{"formula": "amorphous silicon aluminum germanium oxide (Al/(Si+Al+Ge) = 0.18, Ge/(Si+Al+Ge) = 0.08)", "xc": "ML-r2SCAN+rVV10", "remark": "a learned potential made the glass", "dens. [g/cm^3]": 2.42}
{"formula": "Cu-Zr-Au glass (24 at.% Zr and 6 at.% Au, balance Cu)", "xc": "ML-r2SCAN", "remark": "a learned potential made the glass", "dens. [g/cm^3]": 8.83}
{"formula": "amorphous silicon aluminum gallium oxide (Al/(Si+Al+Ga) = 0.24, Ga/(Si+Al+Ga) = 0.16)", "xc": "ML-r2SCAN+rVV10", "remark": "a learned potential made the glass", "dens. [g/cm^3]": 2.69}
{"formula": "amorphous Se-Ge-S (35 at.% Ge and 22 at.% S, balance Se)", "xc": "ML-r2SCAN+rVV10", "remark": "a learned potential made the glass", "dens. [g/cm^3]": 3.81}
{"formula": "amorphous Te-Si-Ga (12 at.% Si and 9 at.% Ga, balance Te)", "xc": "ML-r2SCAN+rVV10", "remark": "a learned potential made the glass", "dens. [g/cm^3]": 5.16}
{"formula": "amorphous zinc zirconium silicon oxide (Zr/(Zn+Zr+Si) = 0.17, Si/(Zn+Zr+Si) = 0.16)", "xc": "ML-r2SCAN+rVV10", "remark": "a learned potential made the glass", "dens. [g/cm^3]": 4.95}
{"formula": "amorphous hafnium lanthanum scandium oxide (La/(Hf+La+Sc) = 0.21, Sc/(Hf+La+Sc) = 0.11)", "xc": "ML-r2SCAN+rVV10", "remark": "a learned potential made the glass", "dens. [g/cm^3]": 8.19}
{"formula": "amorphous Ge43Al17Se16Ti24", "xc": "ML-r2SCAN+rVV10", "remark": "a learned potential made the glass", "dens. [g/cm^3]": 4.84}